Surrogate-model predictions

crystal  space group  system  functional  remark  result
zinc-blende aluminium arsenide  #216  complex formed by substitutional Ga on the Al site and O in an interstitial position  ML-estimated hybrid DFT (HSE06)  -  association energy for Fermi energy at the conduction band edge (positive means attraction) 0.02 eV
zinc-blende Si$_{0.5}$Ge$_{0.5}$  -  complex formed by substitutional Pd on the Ge site and substitutional Zn on the Si site, ordered alloy structure  estimated hybrid DFT (HSE06)  shallow levels aren't counted  (0/−1) charge transition level above the VBM 0.31 eV
hexagonal La2O3  P-3m1  Al on La's site next to As on La's site  ML-hybrid DFT (HSE06)  -  association energy for Al$_\text{La}$ (q = 0) + As$_\text{La}$ (q = 0) -> (Al$_\text{La}$–As$_\text{La}$) (q = 0) (positive means attraction) 0.38 eV
monoclinic zirconium(IV) oxide  #14  complex formed by substitutional Li on the Zr site and N in an interstitial position  surrogate hybrid DFT (HSE06)  shallow levels aren't counted  (−2/−4) charge transition level above the VBM 3.52 eV
beta-gallium sesquioxide  -  complex formed by substitutional Al on the Ga site and substitutional Nb on the Ga site  surrogate hybrid DFT (HSE06)  -  association energy for neutral pair from neutral constituents (positive means attraction) 0.01 eV
bixbyite diindium trioxide  #206  complex formed by substitutional Ti on the In site and N in an interstitial position  ML-estimated hybrid DFT (HSE06)  -  association energy for Ti$_\text{In}$ (q = +1) + N$_\text{i}$ (q = +1) -> (Ti$_\text{In}$–N$_\text{i}$) (q = +2) (positive means attraction) 0.12 eV
zincite (zinc monoxide)  -  complex formed by Co in an interstitial position and Co in an interstitial position  estimated hybrid DFT (HSE06)  -  association energy for Co$_\text{i}$ (q = +2) + Co$_\text{i}$ (q = +2) -> (Co$_\text{i}$–Co$_\text{i}$) (q = +4) (positive means attraction) -1.32 eV
cubic ZnS (zinc monosulfide)  #216  diffusion of S-site As via S vacancies, zinc-blende, 1- charge state  surrogate DFT (r2SCAN)  -  migration barrier 2.68 eV
tetragonal HfSiO$_4$ (hafnium(IV) silicate)  #141  diffusion of O-site I via O vacancies, zircon-type, 3+ charge state  ML-predicted DFT (r2SCAN)  -  migration barrier 3.34 eV
cuprite (red copper oxide)  -  complex formed by substitutional C on the O site and Mn in an interstitial position  surrogate hybrid DFT (HSE06)  -  association energy for Fermi energy at mid-gap (positive means attraction) 2.36 eV
BN  F-43m  Ga on N's site next to Mo on B's site  ML-estimated hybrid DFT (HSE06)  shallow levels aren't counted  (+1/0) charge transition level below the CBM 2.64 eV
2H-tungsten(IV) sulfide  -  complex formed by substitutional Li on the W site and substitutional Li on the W site  ML-predicted hybrid DFT (HSE06)  -  association energy for neutral pair from neutral constituents (positive means attraction) 1.81 eV
rutile titanium(IV) oxide  -  complex formed by substitutional Ga on the O site and Cu in an interstitial position  surrogate hybrid DFT (HSE06)  -  association energy for Ga$_\text{O}$ (q = +5) + Cu$_\text{i}$ (q = +1) -> (Ga$_\text{O}$–Cu$_\text{i}$) (q = +6) (positive means attraction) 0.23 eV
hexagonal BeO (beryllium monoxide)  #186  Au interstitial migration, wurtzite, 1+ charge state  surrogate DFT (r2SCAN)  -  migration barrier 0.77 eV
zinc-blende GaAs  F-43m  Si on Ga's site next to interstitial Cu  ML-predicted hybrid DFT (HSE06)  shallow levels aren't counted  (+2/0) charge transition level above the VBM 0.88 eV
Y2O3  Ia-3  Ti migration by the interstitial mechanism, bixbyite, charge +1  ML-DFT (r2SCAN)  -  migration barrier 1.99 eV
monoclinic HfO2  P21/c  Na on Hf's site next to a vacancy of O  estimated hybrid DFT (HSE06)  -  association energy for Na$_\text{Hf}$ (q = -3) + V$_\text{O}$ (q = 0) -> (Na$_\text{Hf}$–V$_\text{O}$) (q = -3) (positive means attraction) 0.26 eV
theta-aluminum(III) oxide  -  complex formed by substitutional Be on the Al site and substitutional Mg on the Al site  ML-predicted hybrid DFT (HSE06)  shallow levels aren't counted  (−1/−2) charge transition level above the VBM 1.74 eV
4H-carborundum  #186  complex formed by substitutional Ge on the Si site and substitutional Ti on the C site  surrogate hybrid DFT (HSE06)  -  association energy for Ge$_\text{Si}$ (q = 0) + Ti$_\text{C}$ (q = -1) -> (Ge$_\text{Si}$–Ti$_\text{C}$) (q = -1) (positive means attraction) 0.14 eV
diamond-cubic germanium  -  complex formed by Cu in an interstitial position and H in an interstitial position  estimated hybrid DFT (HSE06)  -  association energy for Cu$_\text{i}$ (q = +1) + H$_\text{i}$ (q = -1) -> (Cu$_\text{i}$–H$_\text{i}$) (q = 0) (positive means attraction) 1 eV
hexagonal AlN (aluminium nitride)  #186  Mn interstitial migration, wurtzite, 3+ charge state  estimated hybrid DFT (HSE06)  -  migration barrier 2.2 eV
cubic scandium sesquioxide  -  complex formed by substitutional P on the Sc site and a vacancy on the Sc sublattice  estimated hybrid DFT (HSE06)  -  association energy for P$_\text{Sc}$ (q = +2) + V$_\text{Sc}$ (q = +1) -> (P$_\text{Sc}$–V$_\text{Sc}$) (q = +3) (positive means attraction) 0.64 eV
cubic diamond (carbon)  -  complex formed by a substitutional Sc dopant and O in an interstitial position  estimated hybrid DFT (HSE06)  -  association energy for Sc$_\text{C}$ (q = -1) + O$_\text{i}$ (q = -2) -> (Sc$_\text{C}$–O$_\text{i}$) (q = -3) (positive means attraction) 0.44 eV
cubic Si (elemental silicon)  #227  Ru interstitial migration, diamond-cubic, 2+ charge state  ML-estimated DFT (r2SCAN)  -  migration barrier 1.24 eV
quartz-type germanium(IV) oxide  -  complex formed by substitutional In on the Ge site and substitutional Nb on the Ge site  ML-hybrid DFT (HSE06)  shallow levels aren't counted  (+1/0) charge transition level above the VBM 0.67 eV
monoclinic ordered Hf$_{0.5}$Zr$_{0.5}$O$_2$  #7  complex formed by substitutional Ga on the Zr site and substitutional Mn on the Zr site, ordered alloy structure  ML-predicted hybrid DFT (HSE06)  shallow levels aren't counted  (+1/0) charge transition level above the VBM 0.94 eV
Si2N2O  Cmc21  Lu migration by the interstitial mechanism, orthorhombic, charge +1  ML-hybrid DFT (HSE06)  -  migration barrier 1.15 eV
wurtzite gallium mononitride  -  complex formed by substitutional Ti on the Ga site and K in an interstitial position  ML-predicted hybrid DFT (HSE06)  -  association energy for Ti$_\text{Ga}$ (q = +1) + K$_\text{i}$ (q = +1) -> (Ti$_\text{Ga}$–K$_\text{i}$) (q = +2) (positive means attraction) -0.33 eV
beta-trisilicon tetranitride  -  complex formed by substitutional Hf on the Si site and C in an interstitial position  surrogate hybrid DFT (HSE06)  shallow levels aren't counted  (0/−1) charge transition level above the VBM 3.24 eV
InGaZnO4  P2/m  I on O's site next to Li on Ga's site, an ordered alloy  estimated hybrid DFT (HSE06)  -  association energy for I$_\text{O}$ (q = +1) + Li$_\text{Ga}$ (q = -1) -> (I$_\text{O}$–Li$_\text{Ga}$) (q = 0) (positive means attraction) 2.07 eV
alpha-quartz silicon(IV) oxide  -  complex formed by substitutional N on the O site and substitutional Y on the Si site  ML-estimated hybrid DFT (HSE06)  -  association energy for N$_\text{O}$ (q = -1) + Y$_\text{Si}$ (q = -1) -> (N$_\text{O}$–Y$_\text{Si}$) (q = -2) (positive means attraction) -1.51 eV
zinc-blende GaP  F-43m  Li on Ga's site next to interstitial Cr  estimated hybrid DFT (HSE06)  -  association energy for Fermi energy at the conduction band edge (positive means attraction) 0.54 eV